Estimates for ideal, clean interfaces

We ran ML-r2SCAN+rVV10 on CsS(010) (Immm) covered by Bi$_{4}$Te$_{3}$(10$\bar{1}$4) (R$\bar{3}$m) and found that its ideal work of separation is 0.37 J/m^2. When magnesium diboride (10$\bar{1}$1) (P6/mmm) covered by niobium arsenide (001) (I4$_{1}$md) is calculated with ML-r2SCAN+rVV10, the ideal work of separation is 3.42 J/m^2. When silver(100) (Fm$\bar{3}$m) covered by AuSn(10$\bar{1}$0) (P6$_{3}$/mmc) is calculated with ML-r2SCAN+rVV10, the ideal work of separation is 1.59 J/m^2. When V(110) on LaScO3(010) (orthorhombic perovskite structure) is calculated with ML-r2SCAN+rVV10 (remark: this method failed a lab check: a work of adhesion's change between two substrates), the ideal work of separation is 2.21 J/m^2. We ran ML-r2SCAN+rVV10 on yttrium dititanate (100) (Fd$\bar{3}$m) covered by copper(I) iodide (10$\bar{1}$0) (P6$_{3}$mc) and found that its ideal work of separation is 0.56 J/m^2. We ran ML-r2SCAN+rVV10 on palladium(111) (Fm$\bar{3}$m) covered by tantalum nitride (11$\bar{2}$0) (P$\bar{6}$2m) and found that its ideal work of separation is 2.45 J/m^2. When aluminum(111) on osmium dioxide (101) (rutile structure) is calculated with ML-r2SCAN+rVV10 (remark: this method has passed no lab check, and failed one on pairs that react), the ideal work of separation is 3.26 J/m^2. When silver bromide (100) (Fm$\bar{3}$m) covered by In$_{4}$Sn$_{3}$O$_{12}$(001) (P$\bar{1}$) is calculated with ML-r2SCAN+rVV10, the ideal work of separation is 0.73 J/m^2. We ran ML-r2SCAN+rVV10 on Pm-3m ThTe(110) on R-3m B13C2(01-15) and found that its ideal work of separation is 3.05 J/m^2. When Cmcm NiB(010) on I4/mmm HfH2(112) is calculated with ML-r2SCAN+rVV10, the ideal work of separation is 2.73 J/m^2. When silver(111) (Fm$\bar{3}$m) covered by Ni$_{3}$Sn$_{4}$(100) (C2/m) is calculated with ML-r2SCAN+rVV10, the ideal work of separation is 2.13 J/m^2. When Cmcm CrB(010) on Fm-3m NdS(100) is calculated with ML-r2SCAN+rVV10, the ideal work of separation is 2.88 J/m^2.